1. CuAu(101)/LiGaO₂(100) (β-NaFeO2 type) interface: ML-r²SCAN+rVV10 (remark: this method failed a lab check) interface separation energy 1.48 J/m2
2. Ir(111)/Si-terminated RuSi(111) (caesium chloride type) interface: ML-r²SCAN+rVV10 (remark: this method failed a lab check) interface separation energy 3.91 J/m2
3. Ag(001)/Al-terminated LiAlO₂(101) (γ-LiAlO2 type) interface: ML-r²SCAN+rVV10 (remark: this method failed a lab check) interface separation energy 0.97 J/m2
4. La(111)/Ti-terminated Ti₂AlC(0001) (211 MAX type) interface: ML-r²SCAN+rVV10 (remark: this method failed a lab check) interface separation energy 2.83 J/m2
5. Al₃Sc(111)/HfO₂(110) (polar orthorhombic hafnia structure) interface: ML-r²SCAN+rVV10 (remark: this method failed a lab check) interface separation energy 1.59 J/m2
6. Cu3Au(111) on HfN(001) (rock salt structure): ML-r²SCAN+rVV10 (remark: this method failed a lab check) interface separation energy 2.72 J/m2
7. Sb(0001)/ZnWO₄(010) (wolframite type) interface: ML-r²SCAN+rVV10 (remark: this method failed a lab check) interface separation energy 0.35 J/m2
8. Li(110)/AlF₃(01−12) (rhombohedral trifluoride type) interface: ML-r²SCAN+rVV10 (remark: this method failed a lab check) interface separation energy 1.02 J/m2